Approximate values: calculated results with some random noise added.

The approximate r2SCAN number for the impurity segregation energy (interface minus bulk Al0.25Ga0.75As) of substitutional B on the Al or Ga site at the Al0.25Ga0.75As/GaAs(001) heterointerface (2D concentration of 0.78×10¹⁴ atoms per cm²) is about 0.00 eV.
Question: For S in place of As at the interface of Al0.25Ga0.75As on GaAs(001) (1.56×10¹⁴ per cm²), what is the impurity segregation energy (interface minus bulk Al0.25Ga0.75As) in approximate r2SCAN? Answer: about 0.0 eV.
For the Cu interstitial at the interface between Si0.5Ge0.5 and the Ge(001) substrate (2D concentration of 1.55×10¹⁴ atoms per cm²) (remark: another sort of site lies lower; the alloy is an ordered stand-in), we find the approximate r2SCAN impurity segregation energy (interface minus bulk Si0.5Ge0.5) to be 0.08 eV.
Property: impurity segregation energy (interface minus bulk Si0.5Ge0.5); system: tin occupying Ge or Si lattice sites at the interface of Si0.5Ge0.5 on (111)-oriented silicon (2D concentration of 1.95×10¹⁴ atoms per cm²) (remark: the alloy is an ordered stand-in); approximate r2SCAN value: about -0.1 eV.
With the approximate r2SCAN functional, the impurity segregation energy (interface minus bulk GaAs) for substitutional Se on the As site at the Al0.25Ga0.75As/GaAs(001) interface (2D concentration of 0.78×10¹⁴ atoms per cm²) works out to -0.01 eV.
We consider the copper interstitial at the interface between In0.5Al0.5As and the InP(001) substrate (2D concentration of 1.43×10¹⁴ atoms per cm²), for which the approximate r2SCAN impurity segregation energy (interface minus bulk InP) is about 0.0 eV.
Property: impurity segregation energy (interface minus bulk Si0.5Ge0.5); system: aluminum occupying Ge or Si lattice sites at the interface of Si0.5Ge0.5 on (110)-oriented silicon (2D concentration of 1.19×10¹⁴ atoms per cm²) (remark: the alloy is an ordered stand-in); approximate r2SCAN value: about 0.0 eV.
At the approximate r2SCAN level, the impurity segregation energy (interface minus bulk Si0.75Ge0.25) for gallium occupying Ge or Si lattice sites at the interface of Si0.75Ge0.25 on (110)-oriented silicon (2D concentration of 0.6×10¹⁴ atoms per cm²) (remark: the alloy is an ordered stand-in) is 0.0 eV.
The ΔE_seg (bulk Si → interface) that approximate r2SCAN assigns to gallium occupying Ge or Si lattice sites at the interface of Si0.5Ge0.5 on (110)-oriented silicon (2D concentration of 1.19×10¹⁴ atoms per cm²) (remark: the alloy is an ordered stand-in) is -0.2 eV.
Within the approximate HSE06 approximation, the impurity segregation energy (interface minus bulk Si0.5Ge0.5) for carbon occupying Ge or Si lattice sites at the interface of Si0.5Ge0.5 on (001)-oriented silicon (2D concentration of 1.69×10¹⁴ atoms per cm²) (remark: the alloy is an ordered stand-in) takes the value about -0.1 eV.
Question: For F as an interstitial at the interface of Al0.25Ga0.75N on GaN(0001) (2.85×10¹⁴ per cm²), what is the impurity segregation energy (interface minus bulk GaN) in approximate HSE06? Answer: -0.1 eV.
Note on Br as an interstitial at the interface of GaAs on Ge(110) (1.46×10¹⁴ per cm²) (remark: another sort of site lies lower): ΔE_seg (bulk Ge → interface) with approximate HSE06 is about -0.42 eV.
The ΔE_seg (bulk Si → interface) that approximate r2SCAN assigns to gallium occupying Ge or Si lattice sites at the interface of Si0.5Ge0.5 on (111)-oriented silicon (2D concentration of 0.65×10¹⁴ atoms per cm²) (remark: the alloy is an ordered stand-in) is -0.19 eV.
If approximate r2SCAN is used for substitutional Si on the Al or In site at the In0.5Al0.5As/InP(001) heterointerface (2D concentration of 0.72×10¹⁴ atoms per cm²), the resulting impurity segregation energy (interface minus bulk InP) is about -0.08 eV.
